Q: What does ML-DFT (r2SCAN) give for Ba3Mg3Zn2Te8 in P21/c?
A: The isotopically pure average lattice thermal conductivity at room temperature (r2SCAN, BTE) is 0.57 W/(m K).